Estimates, from a fitted model

For each compound: ML-estimated heat of formation [eV/atom]; ML-estimated Debye temperature θ_D [K]; ML-estimated polycrystalline bulk modulus [GPa]; ML-estimated volume per atom [Å³]
C23 Cs4, -0.04 440 93 13.5
Mg1 Sb1 [P6₃/mmc, hexagonal], -0.37 247 40.8 27
N17 Y2 [R3̄m, rhombohedral], 0.10 325 34.1 14.3
Lu5Pb3, -0.62 185 65 27
Ca2 Nb1 S5, -1.7 321 51 22
Br18 Cs4 Mg3 Pt2, -1.4 121 12.7 34
H2 Mo1 S4 [I4/mmm, tetragonal], -0.32 210 13.4 19.4
rubidium magnesium triiodide, -1.5 125 14.6 39
Al3 Cr1, -0.16 566 104 14.6
Al1 C1 Mo1, -0.29 564 196 12.1
CoO7, -0.22 274 14.3 14.1
Ce1 Sn1, -0.8 210 58 30
Ba1 Mo2 O8 Tl2, -2.0 208 39.2 17.7
Ni8Li5, -0.06 394 95 11.7
Dy2 S1 Se2, -2.2 244 70 25
B2 Fe1 Ni1, -0.33 693 251 8.1
HfAl₂.₃₄Zn₀.₆₆, -0.43 417 111 16.9
Pd5 Zr3, -0.78 239 150 17.3
Ga1 Rh2 Ti1 [Fm3̄m, cubic], -0.9 386 211 14.1
Br6 K2 Na1 Nd1 [Fm3̄m, cubic], -2.1 152 15.5 35
Cd1 Ni2, -0.02 299 140 13.5
CeCr2Sb4As, -0.48 251 75 23
Nb3 P1, -0.69 377 209 16.3
Ge9 Ni3 Y1, -0.33 346 114 16.5